# Surrogate-model predictions

With ML-r2SCAN+U, we obtain for a triclinic HgRuF6(1-10) slab in P-1, No. 2 (from the bulk band edges) an ionization potential of 7.4 eV.
Calculations on orthorhombic Cu2CdPtO4 in Cmmm, No. 65 with ML-r2SCAN+U yield a mean electron mass of 0.9 electron masses.
With ML-HSE06 hybrid DFT, we obtain for Mg on Y's site in Y2SiO5 in P21/c (remark: further charges may be stable) a transition level above valence band (0/-1) of 0.9 eV.
With ML-r2SCAN meta-GGA, we obtain for Sc3SiS2 in C2/m a bulk modulus of 93 GPa.
Calculations on amorphous Y0.9La0.1O1.5 on Si3Ge with ML-r2SCAN with hybrid band edges (remark: a learned potential made the glass; this method failed a lab check) yield an electron barrier of 1.8 eV.
With ML-r2SCAN meta-GGA, we obtain for a rhombohedral Ra3B14N4O18(11-20) slab in R3c, No. 161 (from the bulk band edges) an ionization potential of 6.0 eV.
With ML-r2SCAN meta-GGA, we obtain for Be3SiSb2Te2 in P-4m2 a mean electron mass of 0.4 electron masses.
With ML-r2SCAN meta-GGA, we obtain for Nb3Bi(PO4)6 in R3 a static permittivity of 13.
Calculations on ScIr on InGaAs2(110) with ML-r2SCAN meta-GGA yield an interface energy of 0.4 J/m².
With ML-r2SCAN meta-GGA, we obtain for amorphous Zr0.45Ti0.23Hf0.18Si0.14O2 (remark: a learned potential made the glass) a static dielectric constant of 20.
Calculations on orthorhombic SrCa6Mg in Amm2, No. 38 with ML-r2SCAN meta-GGA yield an energy of formation of 0.0 eV per atom.
Calculations on diffusion of interstitial Mg in tetragonal Mg2PbO4 in P4122, No. 91 (ion charge: 2, path: the easiest) with ML-r2SCAN on a learned potential's paths yield a migration barrier of 0.5 eV.
Calculations on amorphous aluminum tungsten oxynitride (W/(Al+W) = 0.4, N/(N+O) = 0.17) with ML-r2SCAN meta-GGA (remark: a learned potential made the glass) yield a static dielectric constant of 10.
With ML-r2SCAN meta-GGA, we obtain for CsCuC2 in P42/mmc a hole mass of 1.2 m_e.
With ML-r2SCAN meta-GGA, we obtain for monoclinic Sc6TaVSi6 in P2, No. 3 an estimated band gap of 0.0 eV.
Calculations on the neutral Cu vacancy in orthorhombic Y2CuMnSe5 in Cmc21, No. 36 (at the Cu-rich extreme) with ML-r2SCAN meta-GGA yield a defect formation energy of 0.9 eV.